# Surrogate-model predictions (not calculations)

formula; space group; case; method; remark; result
melt-quenched amorphous tantalum silicon yttrium aluminum oxynitride (Si/(Ta+Si+Y+Al) = 0.38, Y/(Ta+Si+Y+Al) = 0.14, Al/(Ta+Si+Y+Al) = 0.08, N/(N+O) = 0.31); -; -; an ML model of a learned potential; -; mass density 5.46 g/cc
orthorhombic Al₂TiO₅(011) with a hexagonal WC(10-10) overlayer; -; -; ML-r2SCAN+rVV10 with HSE06 band edges; this method failed a lab check; Ec − EF at the interface 1.47 eV
a-Ti₀.₅₄W₀.₃₈Co₀.₀₈; -; -; ML-r2SCAN; a learned potential made the glass; mass density 10.34 g/cc
melt-quenched amorphous B₀.₈₉N₀.₁₁ (density 2.289 g/cm³); -; -; ML-r2SCAN; a learned potential made the glass; low-frequency dielectric constant 14.6
amorphous Zr67Fe21Ba12 oxide; -; -; ML-r2SCAN+rVV10; a learned potential made the glass; energy of formation from the elements -3.38 eV atom⁻¹
In (indium metal); Im-3m; dilute Ru dopant; ML-r2SCAN; -; enthalpy of solution from the pure element 1.06 eV
enargite Cu₃AsS₄(010) with a hexagonal Pd₂Si(0001) overlayer; -; -; ML-r2SCAN+rVV10 with HSE06 band edges; this method failed a lab check; Ec − EF at the interface 0.44 eV
PbO₂ (plumbic oxide); Pbcn; vacant O site, at the chemical potential limit most favorable to the defect; ML-r2SCAN with HSE06 band edges; further charges may be stable; midgap formation energy -0.42 eV
PuLaN₂I; P2₁/m; (1 2 -1) surface, from the bulk band edges; ML-r2SCAN; -; VBM depth below vacuum 4.06 eV
PbCd3O4; P-62c; -; ML-HSE06; -; ΔHf -0.93 eV atom⁻¹
WSi₂N₄ monolayer in contact with Ni(111); -; -; ML-r2SCAN+rVV10 with HSE06 band edges; this method failed a lab check; Ec − EF at the interface 0.78 eV
melt-quenched amorphous Ti₀.₅₆Si₀.₄₄O₂; -; -; ML-r2SCAN; a learned potential made the glass; estimated bandgap with tail states 3.08 eV
Cd2SnSiAs4; I-4; neutral As vacancy, As-rich; ML-r2SCAN+rVV10; -; formation energy 2.16 eV
Ni₃Rb₂F₈; P2₁/c; -; ML-r2SCAN+U; -; rigidity modulus 22.1 GPa
a-Ge₀.₆Ni₀.₄O₁.₆/4H-SiC; -; -; ML-r2SCAN with hybrid band edges; "a learned potential made the glass; this method failed a lab check"; conduction-edge offset (Ge₀.₆Ni₀.₄O₁.₆ relative to 4H-SiC) -0.16 eV
Ti₂SrBaTe₆; P4/mmm; Ba/Sr site exchange, charge: 0; ML-r2SCAN; -; total energy change on exchanging the positions of two nearby atoms 0.00 eV
Hg₀.₆₈₇₅Zn₀.₃₁₂₅Te/MgTe heterojunction on a (001) CdTe substrate; -; -; ML-HSE06 with spin–orbit coupling; this method failed a lab check; VBM of Hg₀.₆₈₇₅Zn₀.₃₁₂₅Te relative to MgTe 1.05 eV
ZrCeSrCaO₆; P-1; -; ML-HSE06; -; estimated E_gap 4.35 eV
Ge3As2Te6; C2/m; -; ML-PBEsol; -; rigidity modulus 27.9 GPa
melt-quenched amorphous hafnium zirconium tantalum oxynitride (Zr/(Hf+Zr+Ta) = 0.29, Ta/(Hf+Zr+Ta) = 0.17, N/(N+O) = 0.5); -; -; ML-r2SCAN+rVV10; a learned potential made the glass; mass density 8.69 g/cc
film of Re(0001) on ZrN(001) (rock salt type); -; -; ML-r2SCAN+rVV10; this method failed a lab check; ideal work of separation (W_sep) 3.20 J/m²
film of Ir(111) on SrO-terminated SrTiO₃(001) (cubic perovskite type); -; -; ML-r2SCAN+rVV10 with HSE06 band edges; -; Ec − EF at the interface 1.84 eV
melt-quenched amorphous Se₀.₅₄Ge₀.₂₄As₀.₂₂; -; -; ML-r2SCAN+rVV10; a learned potential made the glass; Young modulus 17.6 GPa
Cu2P7; C2/m; -; ML-r2SCAN; -; r2SCAN-BTE orientationally averaged lattice thermal conductivity at room temperature in the isotopically pure limit 3.08 W m-1 K-1